Machine-learning estimates, not calculations

ML-HSE06 gives the Mn_i defect in the first coordination shell of a single Si vacancy in silicon (remark: shallow levels aren't counted) an energy of the 0/-1 transition above the valence band top of 0.89 eV. ML-HSE06 predicts that Cl on N's site next to Y on Al's site in wurtzite AlN has a binding energy (positive if they attract) (between neutral defects) of 0.4 eV. surrogate HSE06 predicts that Li at an interstitial site as a nearest neighbour of interstitial H in HfO2 (space group Pca21) has a pair binding energy at total charge -2 of 0.36 eV. ML-predicted HSE06 predicts that vacancy-mediated Ti_Zn (V_Zn partner) in charge state 0 in ZnTe (space group F-43m) (zinc-blende) has an energy barrier for diffusion (excluding formation) of 1.44 eV. surrogate HSE06 gives a complex of an Ag atom occupying a Zr site and Zr in place of one O atom in Hf0.5Zr0.5O2 in hafnia's polar orthorhombic form, with Hf and Zr in alternate (001) planes a binding energy of the pair in charge state +1 of 3.89 eV. surrogate HSE06 gives a complex of C replacing an O atom and a vacancy on the Si site in HfSiO4 (space group I41/amd) (remark: shallow levels aren't counted) a -1/-2 ionization level above the VBM of 4.23 eV. ML-HSE06 gives a complex of As replacing an O atom and Si substituting for O in α-quartz SiO2 a pair binding energy at total charge +3 of 2 eV. ML-HSE06 gives the C interstitial carrying total charge +4 in GeO2 (α-quartz) a migration enthalpy of 1.33 eV. ML-estimated HSE06 predicts that the Au_C-Ge_Si pair in 4H-SiC has a binding energy with pair and constituents neutral of 0.21 eV. estimated HSE06 gives Fe on the In sublattice with interstitial Li as its nearest neighbour in In0.5Ga0.5As, with In and Ga in alternate (001) planes (the real alloy is mostly random) (remark: shallow levels aren't counted) a thermodynamic charge transition level (+1/0) from the valence band of 0.01 eV. ML-estimated HSE06 predicts that the O interstitial next to a single Ga interstitial in β-Ga2O3 has a binding energy with the Fermi level at the conduction band's bottom of 2.37 eV. surrogate HSE06 predicts that a nearest-neighbor pair of a missing oxygen atom and tungsten in place of one titanium atom in tetragonal SrTiO3 has a binding energy (positive if they attract) (W_Ti(+2) + v_O(+2) → W_Ti–v_O(+4)) of -0.07 eV. estimated HSE06 gives Ga on N's site next to interstitial Be in β-Si3N4 a binding energy (positive if they attract) (between neutral defects) of 2.41 eV. ML-estimated HSE06 gives the 1NN complex of one Se atom in place of a host N atom with interstitial Cl in orthorhombic Si2N2O a binding energy of the pair in charge state 0 of 1.54 eV. estimated HSE06 predicts that a complex of a P atom occupying a Zr site and a H_i interstitial in monoclinic ZrO2 has an association energy for P_Zr(-1) + H_i(-1) → P_Zr–H_i(-2) of 1.03 eV. ML-HSE06 predicts that one Sn atom in place of a host Y atom next to the Mg_Y substitutional defect in bixbyite Y2O3 has a binding energy (positive if they attract) (between neutral defects) of 3.99 eV. ML-r2SCAN predicts that interstitial Ti atoms with charge +2 in ZnO (wurtzite) has an activation energy for migration of 1.06 eV. ML-predicted HSE06 predicts that an extra O atom between lattice sites directly beside an extra Be atom between lattice sites in diamond-cubic Ge (space group Fd-3m) (remark: shallow levels aren't counted) has a location of ε(+2/0) above the valence band edge of 0.34 eV. surrogate HSE06 gives Cl at a site normally held by As and Nb occupying one Ga site on neighbouring sites in zinc-blende GaAs (space group F-43m) (remark: shallow levels aren't counted) a location of ε(+1/0) above the valence band edge of 0.94 eV. estimated HSE06 predicts that Be substituting for C paired with one Li atom in an interstitial position at nearest-neighbour distance in diamond has an association energy for Be_C(-1) + Li_i(+1) → Be_C–Li_i(0) of 2.87 eV. ML-estimated HSE06 predicts that the Cu_i defect paired with a single Ta atom replacing Ge at nearest-neighbour distance in zinc-blende SiGe (space group F-43m) (an ordered alloy) (remark: shallow levels aren't counted) has a transition level above valence band (+2/0) of 0.57 eV. ML-HSE06 predicts that a nearest-neighbor pair of an extra, interstitial nitrogen atom and calcium on the gallium site in wurtzite GaN has a binding energy (positive if they attract) (Ca_Ga(-1) + N_i(+1) → Ca_Ga–N_i(0)) of 0.91 eV. ML-predicted HSE06 gives a germanium atom occupying an aluminum site paired with a F_i interstitial in alpha-Al2O3 (space group R-3c) a stabilization energy of the pair in Ge_Al(+1) + F_i(0) → Ge_Al–F_i(+1) of 0.02 eV. estimated HSE06 predicts that the Al_Cu-Br_O pair in cuprite Cu2O (remark: shallow levels aren't counted) has a location of ε(+1/0) above the valence band edge of 1.35 eV.